Machine-learning estimates (not simulated directly)

ML-DFT (r2SCAN) gives a neutral magnesium monovacancy in Ag₂MgSiO₄ (space group I4̄) (Mg-rich growth conditions) a formation enthalpy of 7.8 eV.
ML-r2SCAN+rVV10 gives a neutral Cu vacancy in Cu7PSe6 (space group Pna21) (Cu-rich) a formation enthalpy of 0.1 eV.
ML-DFT (r2SCAN) predicts that a neutral manganese monovacancy in MnIn₅ (space group Cmmm) (Mn-rich growth conditions) has a formation enthalpy of 0.3 eV.
ML-DFT (r2SCAN) predicts that a neutral nitrogen monovacancy in ZnThN₂ (space group R3̄m) (N-rich growth conditions) has a formation enthalpy of 2.7 eV.
ML-DFT (r2SCAN) gives a neutral nitrogen monovacancy in NaCaAlB₂₆C₆N₂₀ (space group P312) (N-rich growth conditions) a formation enthalpy of 7.5 eV.
ML-DFT (r2SCAN) gives a neutral tellurium monovacancy in ordered InTe₀.₇₅S₀.₂₅ (space group P6₃mc) (Te-rich growth conditions) a formation enthalpy of 2.1 eV.
ML-DFT (r2SCAN) predicts that a neutral Ru vacancy in Zn25Tc6Ru9 (space group R-3c) (Ru-rich) has a formation enthalpy of 0.7 eV.
ML-DFT (r2SCAN) predicts that a neutral sulfur monovacancy in In₅Sb₃S (space group P2/c) (S-rich growth conditions) has a formation enthalpy of 1.9 eV.
ML-DFT (r2SCAN) gives a neutral Fe vacancy in Ta3Fe (space group Pm-3n) (Fe-rich) a formation enthalpy of 2.9 eV.
ML-r2SCAN+rVV10 predicts that a neutral sulfur monovacancy in Na₅Ag₃S₄ (space group Pccm) (S-rich growth conditions) has a formation enthalpy of 2.7 eV.
ML-DFT (r2SCAN) gives a neutral chromium monovacancy in Cr₅RhIr₆ (space group Immm) (Cr-rich growth conditions) a formation enthalpy of 2.6 eV.
ML-r2SCAN+rVV10 gives a neutral tellurium monovacancy in CsY₇Bi₃Te₃ (space group R3) (Te-rich growth conditions) a formation enthalpy of 4.3 eV.
ML-DFT (r2SCAN) predicts that a neutral Ti vacancy in NiTi4 (space group Ccce) (Ti-rich) has a formation enthalpy of 2.1 eV.
ML-DFT (r2SCAN) gives a neutral S vacancy in La4Ti3O8S4 (space group C2) (S-rich) a formation enthalpy of 3.0 eV.
ML-DFT (r2SCAN) predicts that a neutral nitrogen monovacancy in LiTi₃N₅ (space group Cmcm) (N-rich growth conditions) has a formation enthalpy of -0.5 eV.
ML-DFT (r2SCAN) gives a neutral oxygen monovacancy in Be₃TaBO₇ (space group R3m) (O-rich growth conditions) a formation enthalpy of 6.9 eV.